According to ML-DFT (r2SCAN), amorphous Si91Mn9 oxide (remark: a learned potential made the glass) has a static dielectric constant ε0 of 4.2.